Surrogate-model predictions

compound & method & remark & work of separation [J/m2] \\
\hline
ThSe(100)/MoSe2(0001) & ML-r²SCAN+rVV10 & this method failed a lab check: work of separation & 0.51 \\
I4/mcm Nb5Ge3(110) on Pm-3m LaPb3(100) & ML-r²SCAN+rVV10 & - & 2.23 \\
ZrSi2(021)/AgYTe2(101) & ML-r²SCAN+rVV10 & this method failed a lab check: work of separation & 0.99 \\
Pd(001) on TiAl-ended Ti3AlC(111) (antiperovskite structure) & ML-r²SCAN+rVV10 & this method has passed no lab check, and failed one on pairs that react & 5.18 \\
CoSn2(101)/Ru5Si3(010) & ML-r²SCAN+rVV10 & - & 2.55 \\
Cmcm Nb2B3(010) on Pnma SrSnO3(001) & ML-r²SCAN+rVV10 & this method failed a lab check: work of separation & 3.17 \\
Fm-3m ScSe(100) on Fm-3m NdSe(100) & ML-r²SCAN+rVV10 & - & 0.68 \\
YH2(111)/FeAl6(001) & ML-r²SCAN+rVV10 & - & 1.72 \\
TiSi2(111) (Fddd)/HfS3(001) & ML-r²SCAN+rVV10 & this method failed a lab check: work of separation & 0.39 \\
Y2BiO2(001)/t-HfO2(100) & ML-r²SCAN+rVV10 & this method failed a lab check: work of separation & 1.61 \\
Ti5Si3(10-10)/TiAl(110) & ML-r²SCAN+rVV10 & - & 3.51 \\
Fe2B(001)/Re(0001) & ML-r²SCAN+rVV10 & - & 5.16 \\
I4/mcm V5Si3(101) on P4/mmm TiAl(110) & ML-r²SCAN+rVV10 & - & 3.58 \\
Zr5Si3(10-10)/PdTe(10-10) & ML-r²SCAN+rVV10 & - & 2.69 \\
Ti3O(0001)/InAs(111)A & ML-r²SCAN+rVV10 & this method failed a lab check: work of separation & 2.56 \\
Ta3B2(110)/PtSi(101) & ML-r²SCAN+rVV10 & - & 4.27 \\